Values estimated by a neural network for materials that may not exist.

With ML-r2SCAN+rVV10 shifted to the HSE06 gap, we obtain for Hg2ZnO3 (Pbam) a birefringence in the long-wavelength limit of 0.271.

Calculations on Ca2Ag2UO6 (C2/m) with ML-r2SCAN+rVV10 shifted to the HSE06 gap yield a photon energy hν at the 1 per micron onset of direct absorption of 3.67 eV.

With ML-DFT-r2SCAN, we obtain for Sc2BeGa3Si3Ir5Pt4 (R3m) a −ε′/ε″ (633 nm) of 0.01.

Calculations on Y₃WO₉Al (P6₃) with ML-r2SCAN shifted to the HSE06 gap yield a theoretical maximum power conversion efficiency of a 0.5 μm thick solar cell from direct absorption of 0.1 %.